formula	space group	method	heat of formation [eV per atom]
MgAl₂GeN₄	Pmn2₁, no. 31	ML-HSE06	-1.07
Cu₉Al₂₇As₁₈Se₁₇S	Pmm2, no. 25	ML-r2SCAN+rVV10	-0.67
ZrOsIrAl	F4̄3m, no. 216	ML-r2SCAN	-0.83
Y₂Ag₄As₅	I4/mmm, no. 139	ML-r2SCAN	-0.55
Na₄OsN₃	Cc, no. 9	ML-r2SCAN	-0.20
Hf₅MoAl₂	R3̄m, no. 166	ML-r2SCAN	-0.22
Eu₂Tc₂O₇	Fd3̄m, no. 227	ML-r2SCAN	-2.48
YCu5	P6/mmm	ML-revTPSS	-0.20
CuHfTaO₆	P4₂nm, no. 102	ML-r2SCAN+U	-2.63
Sr₂Pd₄KSn₃	R3̄m, no. 166	ML-r2SCAN	-0.60
Ta₆SnAu₂O₁₈	C2/m, no. 12	ML-r2SCAN	-2.58
BaNi₂Si	C2/m, no. 12	ML-r2SCAN	-0.44
Cs₃SbRhCl₉	P4₂/nmc, no. 137	ML-r2SCAN+rVV10	-1.66
Ga₂NbVTe₆	P3m1, no. 156	ML-r2SCAN+rVV10	-0.42
Ge₂Si₂O₇	C2/c, no. 15	ML-r2SCAN	-2.31
CaBSnS₂	P2₁/m, no. 11	ML-r2SCAN	-1.06